Compound & Method & Remark & Interfacial work of separation [J/m2] \\
\hline
Mg(0001) on a KTaO3(110) substrate & ML-r2SCAN+rVV10 & this method failed a lab check & 0.95 \\
Au(111) on a rutile-type GeO2(101) substrate & ML-r2SCAN+rVV10 & this method failed a lab check & 0.77 \\
Cu(001) on BaF2(111) (fluorite structure) & ML-r2SCAN+rVV10 & this method failed a lab check & 0.51 \\
Cd(0001) on Mo2C(110) (ζ-Fe2N structure) & ML-r2SCAN+rVV10 & this method failed a lab check & 2.43 \\
Pt(001) on an YF3(001) substrate & ML-r2SCAN+rVV10 & this method failed a lab check & 0.71 \\
Pb(111) on a C-terminated W2C(110) substrate & ML-r2SCAN+rVV10 & this method failed a lab check & 1.38 \\
Cu3Au(111) on TiO2(100) (rutile structure) & ML-r2SCAN+rVV10 & this method failed a lab check & 0.65 \\
AgMg(110) on a B-terminated Mo2B(001) substrate & ML-r2SCAN+rVV10 & this method failed a lab check & 2.54 \\